Estimated by a model fitted to DFT

| Formula | Symmetry | Case | Functional | Result |
|---|---|---|---|---|
| C-type Y<sub>2</sub>O<sub>3</sub> | - | pair made of F replacing O and Cu replacing Y (F<sub>O</sub>–Cu<sub>Y</sub>) | ML-predicted HSE06 | binding energy (positive if they attract) (Cu_Y(-1) + F_O(+1) → Cu_Y–F_O(0)) 0.92 eV |
| 2H-MoS<sub>2</sub> | P6<sub>3</sub>/mmc | pair made of Sn replacing Mo and F replacing S (Sn<sub>Mo</sub>–F<sub>S</sub>) | ML-HSE06 | binding energy (positive if they attract) (between neutral defects) 1.48 eV |
| m-HfO<sub>2</sub> | - | pair made of Si replacing O and Sc replacing Hf (Si<sub>O</sub>–Sc<sub>Hf</sub>) | estimated HSE06 | binding energy (positive if they attract) (Sc_Hf(-1) + Si_O(+2) → Sc_Hf–Si_O(+1)) 1.18 eV |
| wurtzite GaN | P6<sub>3</sub>mc | pair made of S replacing N and Mn replacing Ga (S<sub>N</sub>–Mn<sub>Ga</sub>) | ML-HSE06 | binding energy (positive if they attract) (Mn_Ga(+1) + S_N(+1) → Mn_Ga–S_N(+2)) -0.12 eV |
| cubic Sc<sub>2</sub>O<sub>3</sub> | Ia-3 | pair made of Se replacing O and Al replacing Sc (Se<sub>O</sub>–Al<sub>Sc</sub>) | ML-HSE06 | binding energy (positive if they attract) (Al_Sc(0) + Se_O(0) → Al_Sc–Se_O(0)) 0.95 eV |
| ZrSiO4 | I41/amd | Se on O's site next to interstitial C | ML-estimated HSE06 | binding energy (positive if they attract) (Se_O(0) + C_i(+2) → Se_O–C_i(+2)) 0.7 eV |
| α-CaF<sub>2</sub> | - | pair made of Ti replacing Ca and Nb replacing Ca (Ti<sub>Ca</sub>–Nb<sub>Ca</sub>) | estimated HSE06 | binding energy (positive if they attract) (Nb_Ca(+1) + Ti_Ca(+1) → Nb_Ca–Ti_Ca(+2)) 0.06 eV |
| 4H-SiC | P6<sub>3</sub>mc | pair made of Te replacing C and Cl replacing C (Te<sub>C</sub>–Cl<sub>C</sub>) | ML-estimated HSE06 | binding energy (positive if they attract) (Cl_C(+1) + Te_C(0) → Cl_C–Te_C(+1)) 0.54 eV |
| alpha-quartz SiO<sub>2</sub> | P3<sub>2</sub>21 | pair made of C in an interstitial position and Zn replacing Si (C<sub>i</sub>–Zn<sub>Si</sub>) | estimated HSE06 | binding energy (positive if they attract) (Fermi level at mid-gap) 2.92 eV |
| cubic diamond (C) | - | pair made of a P substitutional and an I substitutional (P<sub>C</sub>–I<sub>C</sub>) | surrogate HSE06 | binding energy (positive if they attract) (I_C(+3) + P_C(+1) → I_C–P_C(+4)) -3.83 eV |
| zinc-blende InP | - | pair made of W replacing In and Se replacing P (W<sub>In</sub>–Se<sub>P</sub>) | estimated HSE06 | binding energy (positive if they attract) (Se_P(+1) + W_In(+1) → Se_P–W_In(+2)) -0.05 eV |
| 2H-AlN | - | pair made of Y replacing Al and Ta replacing Al (Y<sub>Al</sub>–Ta<sub>Al</sub>) | estimated HSE06 | binding energy (positive if they attract) (Ta_Al(0) + Y_Al(0) → Ta_Al–Y_Al(0)) 0.39 eV |
| cubic BAs | F-43m | W on B's site next to Y on B's site | ML-predicted HSE06 | binding energy (positive if they attract) (W_B(+1) + Y_B(0) → W_B–Y_B(+1)) 0.26 eV |
| bixbyite In<sub>2</sub>O<sub>3</sub> | - | pair made of Li in an interstitial position and Sn replacing In (Li<sub>i</sub>–Sn<sub>In</sub>) | ML-estimated HSE06 | binding energy (positive if they attract) (Sn_In(+1) + Li_i(+1) → Sn_In–Li_i(+2)) -0.35 eV |
| monoclinic HfZrO<sub>4</sub> | Pc | pair made of an O interstitial and La replacing Zr (O<sub>i</sub>–La<sub>Zr</sub>), an ordered alloy | ML-predicted HSE06 | binding energy (positive if they attract) (La_Zr(-1) + O_i(+2) → La_Zr–O_i(+1)) 0.95 eV |
| alpha-Al<sub>2</sub>O<sub>3</sub> | - | pair made of Te replacing O and S replacing O (Te<sub>O</sub>–S<sub>O</sub>) | surrogate HSE06 | binding energy (positive if they attract) (S_O(+2) + Te_O(+3) → S_O–Te_O(+5)) -0.16 eV |